{"formula": "CdSb4Te7", "sg": "#164", "case": "(10-13) face", "xc": "ML-r2SCAN meta-GGA", "Ead of H using r²SCAN [eV]": 0.49}
{"formula": "Sc2Mg4N", "sg": "P-3m1", "xc": "ML-r2SCAN meta-GGA", "electrical resistivity at 300 K [uOhm cm]": 14.9}
{"formula": "amorphous titanium-zirconium-yttrium (72 at.% Ti, 17 at.% Zr and 11 at.% Y)", "xc": "ML-r2SCAN meta-GGA", "remark": "a learned potential made the glass; the modulus is about 15% above a fully relaxed glass's", "Young modulus [GPa]": 69}
{"formula": "amorphous SiO2/HfO2 stack with an oxide layer whose cations are 75% beryllium and 25% strontium", "xc": "ML-r2SCAN meta-GGA", "remark": "a learned potential made the glass; this method failed a lab check; the HfO2 is largely crystalline", "change in threshold voltage [V]": -0.315}
{"formula": "Ba3Sn2", "sg": "#96", "case": "Nd on the Sn site", "xc": "ML-HSE06 hybrid DFT", "remark": "further charges may be stable; 4f levels left out", "transition level ε(0/+) measured from the VBM [eV]": 0.38}
{"formula": "Zn3OSe2", "sg": "#15", "xc": "ML-r2SCAN+rVV10", "mh* [m_0]": 0.77}
{"formula": "HoAgGe", "sg": "#194", "xc": "ML-r2SCAN meta-GGA", "remark": "4f levels left out", "predicted bandgap [eV]": 0.00}
{"formula": "amorphous germanium-silicon-arsenic-selenium (21 at.% Ge, 5 at.% Si, 10 at.% As and 64 at.% Se)", "xc": "ML-r2SCAN meta-GGA", "remark": "a learned potential made the glass", "static dielectric constant ε0": 8.3}
{"formula": "Ba3F(CN)3", "sg": "#176", "case": "at T = 300 K", "xc": "ML-r2SCAN meta-GGA", "isotopically pure κph [W/m·K]": 1.48}
{"formula": "Hf2Pt3Au", "sg": "#99", "xc": "ML-r2SCAN meta-GGA", "plasma frequency ωp [eV]": 4.47}
{"formula": "film of TaPd2 on AlGaAs2(001)", "xc": "ML-r2SCAN meta-GGA", "interfacial energy [J/m²]": 0.72}
{"formula": "interface between rhenium(0001) and zircon-type zirconium silicate (100)", "xc": "ML-r2SCAN+rVV10 with HSE06 band edges", "n-type SBH [eV]": 2.12}
{"formula": "Sn6GeO8", "sg": "P63mc", "xc": "ML-r2SCAN meta-GGA", "total (electronic + ionic) dielectric constant": 12.2}
{"formula": "Ti6GaSiOsRu12", "sg": "#12", "case": "(331) face", "xc": "ML-r2SCAN meta-GGA", "electron work function [eV]": 4.40}
{"formula": "ErTiO3I", "sg": "C2/m", "xc": "ML-r2SCAN meta-GGA", "conduction-band effective mass [m_0]": 7.1}
{"formula": "Mg4PdAl", "sg": "#97", "case": "(110) face", "xc": "ML-RPBE", "RPBE-calculated adsorption energy E_ads for OH [eV]": -1.50}
{"formula": "amorphous Ge0.9Ba0.1O1.22N0.52 on 4H-SiC", "xc": "ML-r2SCAN with hybrid band edges", "remark": "a learned potential made the glass; this method failed a lab check", "electron tunneling barrier [eV]": -0.16}
{"formula": "CoCuAg2Pt2F18", "sg": "P-1", "xc": "ML-HSE06 hybrid DFT", "predicted bandgap [eV]": 0.95}
{"formula": "Ti4Sn(PO4)6", "sg": "R-3", "case": "Ti and P on each other's sites, charge: 0", "xc": "ML-r2SCAN meta-GGA", "site-exchange energy for two neighboring atoms [eV]": 1.90}
{"formula": "amorphous Zr-Zn-Ga-O (cation ratio Zr:Zn:Ga = 56:30:14)", "xc": "ML-r2SCAN meta-GGA", "remark": "a learned potential made the glass", "static dielectric constant ε0": 19.7}
{"formula": "Ba4Mg2NdAgHf8O24", "sg": "#6", "xc": "ML-r2SCAN meta-GGA", "isotopically pure average lattice thermal conductivity at 300 K (r2SCAN, BTE) [W/m·K]": 1.87}
{"formula": "amorphous Ge31Ga6S21Te42", "xc": "ML-HSE06 hybrid DFT", "remark": "a learned potential made the glass", "predicted band gap Eg excluding band-tail states [eV]": 1.53}
{"formula": "potassium bismuth sulfide (10-14) (R-3m)/yttrium orthoaluminate (100) (Pnma) interface", "xc": "ML-r2SCAN+rVV10 with HSE06 band edges", "hole barrier from KBiS2 into YAlO3 [eV]": 2.19}
{"formula": "film of rhenium on indium phosphide (110)", "xc": "ML-r2SCAN meta-GGA", "interfacial energy [J/m²]": 1.15}
{"formula": "HgCeV2O8", "sg": "#119", "xc": "ML-r2SCAN meta-GGA", "isotopically pure average lattice thermal conductivity at 300 K (r2SCAN, BTE) [W/m·K]": 1.94}
{"formula": "scandium(10-10)/1L tungsten disulfide", "xc": "ML-r2SCAN+rVV10", "unrelaxed W_sep [J/m²]": 2.11}
{"formula": "Sr3AgN", "sg": "#221", "xc": "ML-r2SCAN meta-GGA", "plasma frequency ωp [eV]": 3.04}
{"formula": "GeSbS", "sg": "#17", "xc": "ML-r2SCAN+rVV10", "conduction-band effective mass [m_0]": 0.50}
{"formula": "LiBiTeI2", "sg": "#156", "xc": "ML-r2SCAN+rVV10", "mh* [m_0]": 1.20}
{"formula": "Sc12CuIn3", "sg": "#123", "xc": "ML-r2SCAN meta-GGA", "plasma frequency ωp [eV]": 2.12}
{"formula": "aluminum phosphide/Al0.0625Ga0.9375As0.6875P0.125Sb0.1875 heterostructure grown on Si0.5Ge0.5(001)", "xc": "ML-HSE06 + SOC", "remark": "this method failed a lab check", "hole barrier from AlP into Al0.0625Ga0.9375As0.6875P0.125Sb0.1875 [eV]": -1.28}
{"formula": "YRu4Si2", "sg": "P42/mnm", "case": "(001) surface", "xc": "ML-DFT (PBEsol)", "electron work function [eV]": 3.68}